Surrogate-model predictions

monoclinic HfO2, Na replacing Hf adjacent to a Li interstitial defect (Na_Hf–Li_i); estimated HSE06; pairing energy for (Na_Hf–Li_i)^2- formed from Na_Hf^3- + Li_i^+ (isolated defects minus complex) 1.47 eV
SiC (F-43m, cubic), Si-vacancy-assisted migration of Si-site Zr, 3C, charge state +4; surrogate r2SCAN; migration barrier 5.16 eV
alpha-Al2O3, Sb replacing Al adjacent to a Cr interstitial defect (Sb_Al–Cr_i); surrogate HSE06; pairing energy for (Sb_Al–Cr_i)^5+ formed from Sb_Al^2+ + Cr_i^3+ (isolated defects minus complex) -2.31 eV